tetragonal Gd5Y2Mg4MoN12 (space group I4/mmm, #139), neutral nitrogen-site vacancy (VN), N-rich / ML-r2SCAN meta-GGA / energy of formation 0.32 eV